tetragonal W$_{5}$Si$_{3}$(110) contact to cubic Lu$_{2}$Ti$_{2}$O$_{7}$(110) / ML-r²SCAN+rVV10 with HSE06 band edges (remark: this method failed a lab check) / Schottky barrier to the conduction band 0.6 eV
L10 NbIr(100) contact to hexagonal WSe$_{2}$(0001) / ML-r²SCAN+rVV10 with HSE06 band edges (remark: this method failed a lab check) / Schottky barrier to the conduction band 0.5 eV
NaCu2NbS4 (space group Ama2) / ML-DFT-r2SCAN / K$_{0}$ 23 GPa
K(110) on top of ReB$_{2}$(11$\bar{2}$0) (rhenium diboride structure) / ML-r²SCAN+rVV10 (remark: this method failed a lab check) / work of separation 1.4 J m-2
AuGaGeTe(11$\bar{2}$0) (space group R3m, rhombohedral) / an ML model of the study of adsorption in HSE06+D4 (starting from r²SCAN+rVV10's structures) / energy of adsorption of HCOO from the D4-corrected HSE06 hybrid functional -1.5 eV
Ba$_{3}$NaO$_{6}$Sb (space group R$\bar{3}$c, rhombohedral) / ML-DFT-HSE06 / estimated bandgap 4.7 eV
Ag$_{3}$Sn$_{3}$V$_{12}$Zn$_{16}$ (space group I4mm, tetragonal) / ML-DFT-r2SCAN / free-carrier plasma frequency 2.2 eV
Y(0001) on top of TiSi-terminated Ti$_{5}$Si$_{3}$(10$\bar{1}$1) (Mn5Si3 structure) / ML-r²SCAN+rVV10 (remark: this method failed a lab check) / work of separation 2.9 J m-2
BiBr$_{6}$Tl$_{3}$ (space group P2$_{1}$/c, monoclinic) / ML-r²SCAN+rVV10 / estimated bandgap 2.7 eV
double perovskite Ba$_{2}$NbO$_{6}$Tm, Gd$_\text{Ba}$ center, optimal growth conditions for forming the defect / ML-r²SCAN with HSE06 band edges (remark: further charges may be stable) / defect formation energy E^f for a mid-gap Fermi level -0.4 eV
ClGeNd$_{3}$O$_{10}$Si$_{2}$ (space group Pnma, orthorhombic) / ML-DFT-r2SCAN / high-frequency dielectric constant ε$_{∞}$ (r2SCAN) 3.4
amorphous Al55Hf45 oxynitride with 25% N / ML-r²SCAN with HSE06's shift (remark: a learned potential made the glass; this method failed a lab check) / estimated band gap energy by the Tauc method 4.2 eV
Ba$_{3}$S$_{9}$Ta$_{2}$ (space group P2$_{1}$/c, monoclinic) / ML-r²SCAN+rVV10 / estimated bandgap 1.6 eV
Cs$_{3}$MgMo$_{9}$Ru$_{2}$Te$_{14}$ (space group Pmmn, orthorhombic), neutral V$_\text{Te}$ center, Te-rich / ML-r²SCAN+rVV10 / E$_{form}$ 2.6 eV
V(110) on top of SiO$_{2}$(001) (α-cristobalite structure) / ML-r²SCAN+rVV10 (remark: this method failed a lab check) / work of separation 3.1 J m-2
VSn$_{2}$/ZnO(0001) metal-semiconductor junction / ML-r²SCAN with HSE06 band edges (remark: this method failed a lab check) / Schottky barrier to the conduction band -0.6 eV
Ba$_{2}$H$_{6}$Sr (space group P$\bar{3}$m1, trigonal) / ML-DFT-r2SCAN / hole effective mass 0.6 m0
amorphous TeAlLaO$_{x}$ (Te:Al:La = 63:22:15) / ML-r²SCAN+rVV10 (remark: a learned potential made the glass) / Young's modulus 53 GPa
Al$_{2}$AsP (space group R3m, rhombohedral), neutral V$_\text{Al}$ center, Al-rich / ML-r²SCAN+rVV10 / E$_{form}$ 5.1 eV
CrNb2Mo2O14 (space group Cm) / ML-r²SCAN+rVV10 / modulus of elasticity in shear 42 GPa
Ag$_{2}$Si$_{2}$Zn (space group I4/mmm, tetragonal) / ML-DFT-r2SCAN / orientation-averaged linear expansion coefficient α(300 K) 20 10⁻⁶/K
LiSb3O4Br2 (space group Amm2) / ML-r²SCAN+rVV10 / K$_{0}$ 53 GPa
La4MnSe7 (space group Cm) / ML-r²SCAN+rVV10 / direction-averaged phonon thermal conductivity of the isotopically pure crystal at 300 K from the Boltzmann transport equation with r2SCAN 0.8 W/m·K
RaSi2P2 (space group P42mc), P and Si on each other's sites, charge: 0 / ML-DFT-r2SCAN / E$_{f}$ (close antisite pair) 1.6 eV